Crystal; Method; Remark; Energy of formation ΔEf [eV atom⁻¹]
amorphous Zr90C10 oxide; ML-r2SCAN+rVV10; a learned potential made the glass; -3.54
Si–Al–O–N glass (34.6 at.% Si, 3.8 at.% Al, 34.4 at.% O and 27.1 at.% N); ML-r2SCAN+rVV10; a learned potential made the glass; -2.04
amorphous Ge53Al32Sn10Bi5 oxide; ML-r2SCAN+rVV10; a learned potential made the glass; -2.12
Hf–Al–Zr–Si–O glass (20.6 at.% Hf, 5.8 at.% Al, 5.1 at.% Zr, 2.7 at.% Si and 65.7 at.% O); ML-r2SCAN+rVV10; a learned potential made the glass; -3.58
CoAlB glass (atomic ratio Co:Al:B = 63:11:26); ML-r2SCAN; a learned potential made the glass; -0.07
amorphous Hf83Al10Sn7 oxide; ML-r2SCAN+rVV10; a learned potential made the glass; -3.54
Hf–O–N glass (38.6 at.% Hf, 30.1 at.% O and 31.3 at.% N); ML-r2SCAN+rVV10; a learned potential made the glass; -2.67
amorphous W69Ba19Ga12 oxide; ML-r2SCAN+rVV10; a learned potential made the glass; -2.43
In–P–O–N glass (17 at.% In, 17 at.% P, 62 at.% O and 4 at.% N); ML-r2SCAN+rVV10; a learned potential made the glass; -2.15
SiAsSe glass (atomic ratio Si:As:Se = 54:5:41); ML-r2SCAN+rVV10; a learned potential made the glass; -0.16
Zr–Ta–Hf–O glass (14 at.% Zr, 9.2 at.% Ta, 8.6 at.% Hf and 68.2 at.% O); ML-r2SCAN+rVV10; a learned potential made the glass; -3.48
amorphous Hf91Sr9 oxynitride with 11% N; ML-r2SCAN+rVV10; a learned potential made the glass; -3.48
Si–Al–P–O glass (23.5 at.% Si, 7.5 at.% Al, 3.1 at.% P and 65.9 at.% O); ML-r2SCAN+rVV10; a learned potential made the glass; -2.94
amorphous Ti45Zr33La22 oxide; ML-r2SCAN+rVV10; a learned potential made the glass; -3.57
Hf–Ga–O glass (26.7 at.% Hf, 8 at.% Ga and 65.3 at.% O); ML-r2SCAN+rVV10; a learned potential made the glass; -3.38
CoFeB glass (atomic ratio Co:Fe:B = 54:29:17); ML-r2SCAN; a learned potential made the glass; 0.02